README: all listed values are machine-learned estimates of what the stated method would give and should not be cited as calculations or measurements. Some random noise has been added.

Note on an overlayer of Na(110) on fluorite-type SrF2(111) with a sheet density of 1.3e15 S atoms per cm² at the buried interface (remark: not checked against measurements): work of separation with ML-predicted r2SCAN is 0.42 J/m².
Checked the ML-predicted r2SCAN+rVV10 relaxed interfacial work of separation for a layer of Sn(100) on a substrate of MoO2(010) (tugarinovite structure) with P impurities at 8.4e14 cm⁻² sandwiched between them (remark: this method has passed no lab check, and failed one on pairs that react) and got 0.5 J/m2.
The ML-predicted r2SCAN+rVV10 prediction for the relaxed work of separation (cost per unit area of detaching the film, with the impurity on the more favourable face) of an interface holding F impurities at 8.0e14 cm⁻² between CuAu(101) and rock salt-type NaF(001) (remark: this method failed a lab check: a work of adhesion's change between two substrates) is 0.5 J/m2.
Note on a film of Os(0001) on GeO2(110) (rutile structure) with B at 2/3 monolayer coverage at the interface (remark: this method failed a lab check: a work of adhesion's change between two substrates): relaxed film-substrate work of separation with ML-predicted r2SCAN+rVV10 is 2.4 J/m².
